formula  symmetry  theory  product of resistivity and electron mean free path along the most favourable axis [×10⁻¹⁶ Ω m²]
Sn<sub>2</sub>V<sub>5</sub>As<sub>5</sub>  Amm2  ML-r2SCAN  31